Machine-learning estimates for real and hypothetical materials

We ran ML-r²SCAN on TiPtZn2 (100) (Fm-3m, no. 225) and found that its E_vac − E_F is 4.22 eV.